# Properties predicted by machine learning for known or invented materials

a-SiAs (atomic ratio Si:As = 72:28)
functional: ML-r²SCAN
remark: a learned potential made the glass
static dielectric constant: 13.6

a-GeS (atomic ratio Ge:S = 8:92)
functional: ML-r²SCAN
remark: a learned potential made the glass
static dielectric constant: 4.78